Machine-learning estimates, not calculations

* carbon (Fd-3m), Co interstitial next to a substitutional Sc atom: ML-DFT-HSE06 (remark: shallow levels aren't counted) (0/-) defect level above the top of the valence band 4.97 eV